Machine-learning estimates, not calculations

- elemental silicon, complex formed by a substitutional carbon dopant and a substitutional chlorine dopant: estimated HSE06 (remark: shallow levels aren't counted) acceptor ionization energy (0/-1) 1.08 eV
- α-quartz silicon dioxide, complex formed by an aluminum substitutional on silicon and a vacant silicon site: ML-estimated HSE06 (remark: shallow levels aren't counted) (-1/-2) CTL above the VBM 4.63 eV